Calculated results with some random noise added

{"formula": "monoclinic HfO2", "sg": "P21/c", "case": "S substituting for O", "xc": "approximate HSE06", "remark": "S_O(+8) may not be converged; the host may rearrange around S_O(+6); S_O(+6) may not be converged", "charge transition level (+8/+6) below the conduction band minimum [eV]": 5.01}
{"formula": "alpha-quartz SiO2", "sg": "P3221", "case": "empty Si lattice site directly beside the V_O defect", "xc": "approximate HSE06", "remark": "v_O–v_Si(-2) may not be converged; v_O–v_Si(-4) may not be converged", "-2/-4 level below the conduction band minimum [eV]": -0.12}